Properties predicted by machine learning (not simulated directly).

an ML model of a dielectric-dependent hybrid with spin–orbit coupling run on SrZrxTi1−xO3 (x = 0.75)/BaxPb1−xHfO3 (x = 0.5) heterostructure on a (001) YLuO3 substrate (remark: this method failed a lab check) finished: conduction-band offset (Ba0.5Pb0.5HfO3 minus SrZr0.75Ti0.25O3) = 0.06 eV
an ML model of a dielectric-dependent hybrid with spin–orbit coupling run on SrxCa1−xSnO3 (x = 0.5)/SrxPb1−xSnO3 (x = 0.5) heterostructure on a (001) LaScO3 substrate (remark: this method failed a lab check) finished: conduction-band offset (Sr0.5Pb0.5SnO3 minus Sr0.5Ca0.5SnO3) = 0.02 eV
an ML model of a dielectric-dependent hybrid with spin–orbit coupling run on CaZrO3/SrZrxSn1−xO3 (x = 0.5) heterostructure on a (001) BaSnO3 substrate (remark: this method failed a lab check) finished: conduction-band offset (SrZr0.5Sn0.5O3 minus CaZrO3) = 0.45 eV
an ML model of a dielectric-dependent hybrid with spin–orbit coupling run on SrZrxHf1−xO3 (x = 0.5)/SrxCa1−xHfO3 (x = 0.5) heterostructure on a (001) GdScO3 substrate (remark: this method failed a lab check) finished: conduction-band offset (Sr0.5Ca0.5HfO3 minus SrZr0.5Hf0.5O3) = 0.38 eV
an ML model of a dielectric-dependent hybrid with spin–orbit coupling run on NaSbO3/SrHfxGe1−xO3 (x = 0.25) heterostructure on a (001) SrTiO3 substrate (remark: this method failed a lab check) finished: conduction-band offset (SrHf0.25Ge0.75O3 minus NaSbO3) = 2.17 eV
an ML model of a dielectric-dependent hybrid with spin–orbit coupling run on Ba0.5Pb0.5Hf0.5Ti0.5O3/BaxCa1−xSnO3 (x = 0.5) heterostructure on a (001) BaZr0.75Sn0.25O3 substrate (remark: this method failed a lab check) finished: conduction-band offset (Ba0.5Ca0.5SnO3 minus Ba0.5Pb0.5Hf0.5Ti0.5O3) = -1.18 eV
an ML model of a dielectric-dependent hybrid with spin–orbit coupling run on β-Al0.75In0.5Ga0.75O3/β-Al0.75In0.25GaO3 on β-Ga2O3(010) (remark: this method failed a lab check) finished: conduction-band offset (β-Al0.75In0.25GaO3 minus β-Al0.75In0.5Ga0.75O3) = 0.57 eV
an ML model of a dielectric-dependent hybrid with spin–orbit coupling run on NaTaO3/SrxCa1−xZrO3 (x = 0.5) heterostructure on a (001) SrTiO3 substrate (remark: this method failed a lab check) finished: conduction-band offset (Sr0.5Ca0.5ZrO3 minus NaTaO3) = 1.51 eV
an ML model of a dielectric-dependent hybrid with spin–orbit coupling run on β-Al0.5In0.25Ga1.25O3/β-Al0.75Ga1.25O3 on β-AlIn0.25Ga0.75O3(−201) (remark: this method failed a lab check) finished: conduction-band offset (β-Al0.75Ga1.25O3 minus β-Al0.5In0.25Ga1.25O3) = 0.31 eV
an ML model of a dielectric-dependent hybrid with spin–orbit coupling run on LaAlxLu1−xO3 (x = 0.25)/BaTiO3 heterostructure on a (001) Ba0.5Pb0.5Hf0.25Sn0.75O3 substrate (remark: this method failed a lab check) finished: conduction-band offset (BaTiO3 minus LaAl0.25Lu0.75O3) = -3.44 eV
an ML model of a dielectric-dependent hybrid with spin–orbit coupling run on PbHfO3/PbSnxTi1−xO3 (x = 0.75) heterostructure on a (001) BiSc0.25In0.75O3 substrate (remark: this method failed a lab check) finished: conduction-band offset (PbSn0.75Ti0.25O3 minus PbHfO3) = -0.34 eV
an ML model of a dielectric-dependent hybrid with spin–orbit coupling run on PbSnO3/PbZrxSn1−xO3 (x = 0.75) heterostructure on a (001) BaZrO3 substrate (remark: this method failed a lab check) finished: conduction-band offset (PbZr0.75Sn0.25O3 minus PbSnO3) = 0.78 eV
an ML model of a dielectric-dependent hybrid with spin–orbit coupling run on β-Al0.25In0.5Ga1.25O3/β-Al0.75In0.25GaO3 on β-Al1.25Ga0.75O3(001) (remark: this method failed a lab check) finished: conduction-band offset (β-Al0.75In0.25GaO3 minus β-Al0.25In0.5Ga1.25O3) = 0.76 eV
an ML model of a dielectric-dependent hybrid with spin–orbit coupling run on β-AlInxGa1−xO3 (x = 0.25)/β-(AlxGa1−x)2O3 (x = 0.75) heterostructure on a (001) β-Al1.5In0.25Ga0.25O3 substrate (remark: this method failed a lab check) finished: conduction-band offset (β-Al1.5Ga0.5O3 minus β-AlIn0.25Ga0.75O3) = 0.81 eV
an ML model of a dielectric-dependent hybrid with spin–orbit coupling run on β-(InxGa1−x)2O3 (x = 0.125)/β-AlInxGa1−xO3 (x = 0.25) heterostructure on a (001) β-Al0.75In0.25GaO3 substrate (remark: this method failed a lab check) finished: conduction-band offset (β-AlIn0.25Ga0.75O3 minus β-In0.25Ga1.75O3) = 0.69 eV
an ML model of a dielectric-dependent hybrid with spin–orbit coupling run on β-Al0.5In0.25Ga1.25O3/β-(AlxGa1−x)2O3 (x = 0.625) heterostructure on a (−201) β-AlGaO3 substrate (remark: this method failed a lab check) finished: conduction-band offset (β-Al1.25Ga0.75O3 minus β-Al0.5In0.25Ga1.25O3) = 0.86 eV